A machine-learned model estimated all of the following values to approximate the stated functional; they are not calculations or measurements. Some random noise has been added.

With ML-DFT (r2SCAN), the segregation energy per dopant atom for an extra Cu atom between lattice sites located at the Si (110)/TiAl₂ (relaxed from COD 1528043) boundary (remark: an idealized interface) is about -2.0 eV.
The ML-hybrid DFT (HSE06) pair binding energy for the nearest-neighbour configuration of an extra O atom on the monolayer and a single Cu adatom in MoSe₂ monolayer (remark: all defects neutral) is 0.9 eV.
Based on ML-hybrid DFT (HSE06), the E_bind (neutral pair from neutral constituents, positive means attraction) for the fluorine-platinum pair (F(i)–Pt(i)) in diamond-cubic Ge (Fd-3m) is estimated at 1.5 eV.
Density functional theory with ML-hybrid DFT (HSE06) puts the complex binding energy for neutral defects (energy cost of separating the pair) for the Hᵢ–Naᵢ pair in h-boron nitride at about 2.48 eV.
With the ML-hybrid DFT (HSE06) functional, the pairing energy (neutral defects, positive if bound) for a vacancy of O next to interstitial Co in rutile TiO2 (P42/mnm) works out to 0.1 eV.
In the ML-hybrid DFT (HSE06) description of a nearest-neighbor Si_{Hf}–Zr_{i} pair in hafnium(IV) oxide (No. 29), the complex binding energy (positive = bound) for neutral pair from neutral constituents is 3.4 eV.
In the case of Mo (110) bonded to TiO2-terminated SrTiO₃ (001) with an amount of C equivalent to 0.44 ML in between (remark: not checked against measurements), the work of separation after relaxation from ML-DFT (r2SCAN) is 0.7 J/m².
At the ML-hybrid DFT (HSE06) level, the complex binding energy (neutral pair from neutral constituents, positive if bound) for Se on F's site next to interstitial C in CaF2 (Fm-3m) is about 2.75 eV.
The ML-r²SCAN+rVV10 functional places the interfacial work of separation (both surfaces relaxed, impurity retained by the one that binds it more strongly) for TiN (001) on zinc blende-structured SiC (110) with 1/3 ML of Ti trapped beneath the film (remark: this method failed its lab check) at 3.1 J/m².
The ML-DFT (r2SCAN) number for the solute segregation energy (energy with the dopant at its preferred interface site less that with it in the semiconductor) of the Na interstitial at the boundary between SiGe (100) and a film of HfSi₂ (remark: an idealized interface) is -2.0 eV.
Estimated trapping energy (energy released when the neutral cluster binds one more neutral interstitial) for one C atom in an interstitial position added to a complex of one vacancy and three P on adjoining lattice sites in diamond-cubic Ge (No. 227) (ML-hybrid DFT (HSE06)): 2.5 eV.
The ML-hybrid DFT (HSE06) pair binding energy (isolated defects minus complex) for neutral defects for a defect pair of lithium at a substitutional site and an interstitial ruthenium atom in silicon is about 2.3 eV.
The ML-hybrid DFT (HSE06) prediction for the binding energy (positive if they attract) (between neutral defects) of a hafnium–lithium defect pair (Hf_Si–Li_Ge) in zinc-blende Si₀.₅Ge₀.₅ (an ordered alloy) is 2.6 eV.
Modelling a Mg–vacancy defect pair (Mg_Zn–Vac_Zn) in ZnTe with ML-hybrid DFT (HSE06), one finds that the Eb (energy released on pairing) for neutral pair from neutral constituents is 0.32 eV.
ML-DFT (r2SCAN) predicts the segregation energy per dopant atom for Be substituting for Si where amorphous SiN₀.₅₂O₁.₂₂ meets Si (100) (remark: an idealized interface; a learned potential made the glass) to be about -1.53 eV.
Within ML-hybrid DFT (HSE06), the Eb (neutral defects, isolated defects minus complex) for the (Ru_Ge + Na_Ge) complex in Ge comes to about 1.7 eV.
Our ML-hybrid DFT (HSE06) estimate of the incremental interstitial binding energy for the Al3V cluster in elemental silicon after capturing an interstitial Zn atom (remark: all defects neutral) is 2.7 eV.
